Estimates, from a fitted model

Table. ML-estimated highest optical phonon frequency [meV].
Mn2TeSe6 | 29
Ta9Bi3PdO28 | 110
Ta2Co4S9 | 53
Si(SeO3)2 | 120
Mg2MnTeO6 | 90
RbAg2P | 47
CrVMo2O8 | 100
Pr2Ga6SiB8O26 | 170
Mn3Ge2S6 | 50
Dy2Zn4Mo2As4O21 | 120
nickel rhodite | 78
RuSi2 | 61
K2NaMn(CN)6 (P21/c) | 260
K3Nb3Si10O29 | 140
Nd2CoMoO6 | 84
HfTl3 | 14
Ba2SrSeO6 (P2_1/c) | 94
S2I2F3 | 79
Li3NbCu2S6 | 59
ZnGeSeO6 | 97
KCuF4 | 74
PPbO3 | 130
La2Ru2S7 | 48
K0.96Cs0.02FeMn0.04Zn0.01S1.98 | 51